{"formula": "88.3SiO2-6.4Al2O3-5.3MgO glass (mol%)", "xc": "ML-r2SCAN meta-GGA", "remark": "a learned potential made the glass", "formation energy [eV/atom]": -2.93}
{"formula": "interface between AgZn and 3C-SiC(110)", "xc": "ML-r2SCAN meta-GGA", "interface energy [J/m²]": 2.26}
{"formula": "Gd2RuO5", "sg": "P42/m", "xc": "ML-r2SCAN meta-GGA", "formation energy [eV per atom]": -2.79}
{"formula": "Ga2O7Zr2(100) surface", "sg": "P21/c, no. 14", "case": "from the bulk band edges", "xc": "ML-HSE06 hybrid DFT", "ionization potential [eV]": 8.75}
{"formula": "film of largely disordered Tl on Al2O3", "xc": "ML-r2SCAN meta-GGA", "remark": "a learned potential made the glass", "unrelaxed work of separation [J/m²]": 0.32}
{"formula": "As2BaCa2(01-11) surface", "sg": "P-3m1, no. 164", "xc": "ML-r2SCAN meta-GGA", "ionization potential [eV]": 3.52}
{"formula": "HPdPt", "sg": "P-6m2, no. 187", "xc": "ML-r2SCAN meta-GGA", "estimated band gap [eV]": 0.00}
{"formula": "BP2Ti3", "sg": "Cmcm, no. 63", "xc": "ML-r2SCAN meta-GGA", "bulk modulus [GPa]": 164}